1. Hf₂GaAl₆ (space group C2/m, no. 12): ML-r2SCAN E_f -0.3 eV per atom